crystal	symmetry	functional	single-crystal elastic constant C66 [GPa]
Al3Ge3I	Pnma	ML-r2SCAN+rVV10	26
SbH9C6O6	Cc	ML-r2SCAN meta-GGA	8
Ti2CoRh	P4/mmm	ML-r2SCAN meta-GGA	80
Lu6O13Ra4	Iba2	ML-r2SCAN meta-GGA	57
FrTeO2F	P21/m	ML-r2SCAN meta-GGA	10
Ba2Lu2O5	P4/mmm	ML-r2SCAN meta-GGA	79
Ga2Rh	Cmcm	ML-r2SCAN meta-GGA	78
Cu3GaV2	Cmmm	ML-r2SCAN meta-GGA	40
BeCrMg2N4	Pmn21	ML-r2SCAN meta-GGA	66
La4Se5Zr	I4	ML-r2SCAN meta-GGA	42
Al2LaSi2	I4/mmm	ML-r2SCAN meta-GGA	48
Al3VCr2	Imm2	ML-r2SCAN meta-GGA	101
Ba2Ca4Fe4Sr5V	Pmmn	ML-r2SCAN meta-GGA	10
Ag3Al40Mg2Ni6	Ama2	ML-r2SCAN meta-GGA	52
Ce9H14N4O	P-1	ML-r2SCAN+rVV10	41
GaO6PbSb	P42nm	ML-r2SCAN meta-GGA	187
CEu6Nb3O21Ti4	I4mm	ML-r2SCAN+U	85
PdTa5	Cmmm	ML-r2SCAN meta-GGA	77
Ni6SnNp	I212121	ML-r2SCAN meta-GGA	70
Ag2Cu3La2	Cmm2	ML-r2SCAN meta-GGA	20
MnPd5Y6	C2/m	ML-r2SCAN+rVV10	34
Y3ScPb2	P4/mmm	ML-r2SCAN meta-GGA	43
Ge2Hf5P2	Cmce	ML-r2SCAN meta-GGA	60
Ir2Si2Sr	I4/mmm	ML-r2SCAN meta-GGA	136